Estimates, from a fitted model

# ML-estimated elastic constant C12 [gigapascals]; ML-estimated thermal conductivity [W/mK]; ML-estimated heat of formation [eV/atom]; ML-estimated mean atomic volume [Å³]
MnSiCu₂ = 112 26.9 -0.13 12.33
Nd₀.₉Dy₀.₁ = 24.2 9.0 -0.06 33.7
Fe2.925Ca0.081Mg0.069Al1.9Ge0.1Si2.9O12 (Ia-3d) = 111 4.27 -2.7 9.61
MoTaV = 175 47.7 -0.11 15.86
NaNi₂I₅ = 14.2 1.07 -0.56 31.0
Tl₂SeBr₆ = 14.6 0.472 -0.54 31.3
FeTeO₃ = 44.4 1.97 -1.3 13.43
ZnHfF₆ = 12.5 2.86 -3.5 15.00
Zn₂O = 69 8.3 -1.0 14.00
Ho₀.₉₆Sm₀.₀₄ = 26.8 8.6 -0.07 31.2
Al₂Au₀.₄Pt₀.₆ = 99 72 -0.68 17.36
Ni₀.₉₁Zn₀.₀₉ = 108 103 -0.07 11.15
Si₀.₀₂Ge₀.₉₈ = 46.5 16.8 -0.03 22.7
P₂In₃As = 49.8 18.1 -0.35 26.2
MnNbMo = 117 23.1 -0.10 15.04
NaCdAs2BrO9 = 29.1 1.47 -1.1 14.39
rhombohedral Rb₂BaMo₂O₈ (R3̄m, rhombohedral) = 31.1 1.39 -2.4 18.15
MnRu3 = 172 38.4 -0.04 13.46
Ti₀.₃Ni₀.₇B₁.₉₇ = 153 27.9 -0.45 7.98
Pt₀.₅₁Rh₀.₄₉ = 217 113 0.00 14.37
Fe₂.₃₉Pt₀.₆₁O₄ = 162 7.7 -1.5 10.52
Ta₀.₆₉Ir₀.₃₁ = 186 10.5 -0.43 16.77
Pt₀.₈Rh₀.₂ = 223 54 0.03 14.79
Cu₀.₉₆Ba₀.₀₄F₂ = 59 2.90 -2.0 11.81